Task: estimate the ML-r²SCAN+rVV10 result for GaSe(0001) (P6$_{3}$/mmc) deposited on Ag$_{4}$SiO$_{4}$(101) (remark: this method failed a lab check).
Answer: work of interfacial separation 0.49 J/m²

Task: estimate the ML-r²SCAN+rVV10 with HSE06 band edges result for VNi$_{3}$(001)/trigonal Si$_{3}$N$_{4}$(10$\bar{1}$0) (remark: this method failed a lab check).
Answer: n-type Schottky barrier height 3.82 eV

Task: estimate the ML-HSE06 result for LiBe$_{6}$ZnN$_{5}$ (Pm$\bar{3}$).
Answer: optical dielectric constant 4.66

Q: What does ML-r²SCAN with HSE06 band edges give for an Al-for-H substitution ($\mathrm{Al_{H}}$) in C$_{8}$HCsN$_{4}$O$_{2}$ (P$\bar{1}$) (remark: further charges may be stable)?
A: The E(+/0) - E$_{VBM}$ is 1.11 eV.